A fitted model's guesses for known or invented materials:

| Formula | Space group | System | Method | Energy cost of swapping two nearby atoms [eV] |
|---|---|---|---|---|
| Aurivillius-phase barium bismuth tantalate | I4/mmm, No. 139 | interchange of one Bi atom and one Ba atom, charge: 0 | ML-r2SCAN | 0.6 |
| orthorhombic MnFe₆ | Cmcm, No. 63 | interchange of one Fe atom and one Mn atom, charge: 0 | ML-r2SCAN | -0.1 |
| cubic Lu₃GaO₆ | Ia3̄, No. 206 | interchange of one Ga atom and one Lu atom, charge: 0 | ML-r2SCAN+U | 0.9 |
| cubic Ba₂Tb₂Cu₂Ti₂O₁₁ | Pn3̄, No. 201 | interchange of one Ba atom and one Cu atom, charge: 0 | ML-r2SCAN | 3.8 |
| hexagonal Nb₂SnN | P6₃/mmc, No. 194 | interchange of one Nb atom and one Sn atom, charge: 0 | ML-r2SCAN | 3.4 |
| Zr2Cu3 | P4/nmm | Cu and Zr on each other's sites, charge: 0 | ML-r2SCAN | 2.1 |
| cubic TiV₃ | Pm3̄m, No. 221 | interchange of one V atom and one Ti atom, charge: 0 | ML-r2SCAN | 0.0 |
| TaNbN2 | Pmmn | Nb and Ta on each other's sites, charge: 0 | ML-r2SCAN | 0.3 |
| tetragonal YCuOS | P4/nmm, No. 129 | interchange of one Cu atom and one Y atom, charge: 0 | ML-r2SCAN | 5.3 |
| orthorhombic In₃Fe₂Si₄Au₃ | Pbcn, No. 60 | interchange of one In atom and one Si atom, charge: 0 | ML-r2SCAN | 0.4 |
| monoclinic Y₂Pb₂O₇ | C2/m, No. 12 | interchange of one Pb atom and one Y atom, charge: 0 | ML-r2SCAN | 1.1 |
| orthorhombic CaGaB₃O₇ | Cmme, No. 67 | interchange of one Ga atom and one B atom, charge: 0 | ML-r2SCAN | 2.3 |
| tetragonal NdMg₂Cu₉ | P4/mmm, No. 123 | interchange of one Mg atom and one Nd atom, charge: 0 | ML-r2SCAN | -0.2 |
| cubic ordered Hf₀.₂₅Ti₀.₇₅N | Pm3̄m, No. 221 | interchange of one Ti atom and one Hf atom, charge: 0 | ML-r2SCAN | -0.3 |
| orthorhombic Sr₂FeAlO₅ | Ima2, No. 46 | interchange of one Sr atom and one Al atom, charge: 0 | ML-r2SCAN | 3.6 |
| monoclinic BaBi₂Se₄ | C2/m, No. 12 | interchange of one Ba atom and one Bi atom, charge: 0 | ML-r2SCAN+rVV10 | 1.0 |
| trigonal In₄SnSe₄ | P3m1, No. 156 | interchange of one Sn atom and one In atom, charge: 0 | ML-r2SCAN | 0.4 |
| orthorhombic perovskite strontium zirconate | Pnma, No. 62 | interchange of one Sr atom and one Zr atom, charge: 0 | ML-r2SCAN | 3.7 |
| tetragonal CaMg₂Si₂ | I4/mmm, No. 139 | interchange of one Mg atom and one Si atom, charge: 0 | ML-r2SCAN | 1.9 |
| tetragonal Ba₄TaCu₂Te₁₀Pb | I4₁/amd, No. 141 | interchange of one Ta atom and one Cu atom, charge: 0 | ML-r2SCAN+rVV10 | 2.1 |
| Ba2CBi | I-42d | Ba and C on each other's sites, charge: 0 | ML-r2SCAN | 4.9 |
| cubic TiPt₆Al | Fm3̄m, No. 225 | interchange of one Pt atom and one Ti atom, charge: 0 | ML-r2SCAN | 1.5 |
| cubic LiHfIrSi | F4̄3m, No. 216 | interchange of one Ir atom and one Li atom, charge: 0 | ML-r2SCAN | 2.8 |
| K2CdSi | Cmcm | K and Si on each other's sites, charge: 0 | ML-r2SCAN | 2.1 |
| rhombohedral Ra₄Pt₂Se | R3̄m, No. 166 | interchange of one Ra atom and one Se atom, charge: 0 | ML-r2SCAN+rVV10 | 4.9 |
| orthorhombic YSc₂Ni₃Sn₃ | Pnma, No. 62 | interchange of one Ni atom and one Sn atom, charge: 0 | ML-r2SCAN | 2.0 |
| tetragonal Ag₂HgSnS₄ | I4̄2m, No. 121 | interchange of one Ag atom and one Hg atom, charge: 0 | ML-r2SCAN | 0.1 |
| Cd2MnGaO5 | Ima2 | Ga and Mn on each other's sites, charge: 0 | ML-r2SCAN+U | 0.5 |
| monoclinic Ca₃Ge₂O₇ | P2₁/c, No. 14 | interchange of one Ca atom and one Ge atom, charge: 0 | ML-r2SCAN | 3.6 |
| rhombohedral Mg₃SnO₆ | R3̄, No. 148 | interchange of one Sn atom and one Mg atom, charge: 0 | ML-r2SCAN | 1.0 |
| orthorhombic AgCaVO₄ | Pnma, No. 62 | interchange of one Ag atom and one Ca atom, charge: 0 | ML-r2SCAN | 0.9 |
| cubic SiBi₄Se₈ | F4̄3m, No. 216 | interchange of one Bi atom and one Si atom, charge: 0 | ML-r2SCAN+rVV10 | 1.2 |